- YPa3N6 (111) (Ia-3), from the bulk band edges: ML-DFT-r2SCAN ionization energy 4.66 eV